Task: estimate the ML model of the study of adsorption in HSE06 (starting from r²SCAN's structures) result for the (01-12) face of rhombohedral PtLa8Se4S3 in R-3m, rhombohedral.
Answer: E_ads(H) from HSE06 -0.58 eV

Task: estimate the ML-DFT-r2SCAN result for the (311) face of cubic Zn3Fe3N in Fd-3m, cubic.
Answer: DFT-r2SCAN adsorption energy of atomic chlorine -2.02 eV

Task: estimate the ML-DFT-r2SCAN result for orthorhombic Ni3Th2 in Immm, orthorhombic.
Answer: estimated band-gap energy 0.00 eV

Task: estimate the ML-r²SCAN+rVV10 with HSE06 band edges result for YPtSb(100) [F-43m] on an YOF(0001) [R-3m] substrate.
Answer: valence band offset of YPtSb with respect to YOF 4.75 eV

Q: What does ML-DFT-r2SCAN give for H26C29N6O7 in P21?
A: The CBM effective mass is 16.1 mₑ.

Task: estimate the ML-DFT-r2SCAN result for the (001) face of orthorhombic NbAgCs2O4 in Fddd, orthorhombic.
Answer: ionization energy 4.44 eV

Q: What does ML-r²SCAN with HSE06 band edges give for WB2 on Ge(110) (remark: this method failed a lab check)?
A: The Schottky barrier to the conduction band is 0.48 eV.

Task: estimate the ML-r²SCAN+rVV10 with HSE06 band edges result for La2O3(0001) [P-3m1] on a FeSe2(010) [Pnnm] substrate.
Answer: valence band offset of La2O3 with respect to FeSe2 -1.71 eV

Task: estimate the ML-DFT-HSE06 result for an O_F center in tetragonal BiMgBaF in P4/nmm, tetragonal (remark: further charges may be stable).
Answer: ε(0/-) − E_v 0.01 eV

Q: What does ML-r²SCAN+rVV10 give for a dilute solid solution of tungsten in rhombohedral bismuth in R-3m, rhombohedral?
A: The impurity solution energy relative to its pure element is 3.96 eV.

Task: estimate the ML-DFT-r2SCAN result for hexagonal Au3Ca in P6_3/mmc, hexagonal.
Answer: ħω_p 5.64 eV

Task: estimate the ML-DFT-r2SCAN result for the (100) face of orthorhombic Ag3Mg3Ca9O14 in Cmc2_1, orthorhombic.
Answer: specific surface energy 0.92 J m⁻²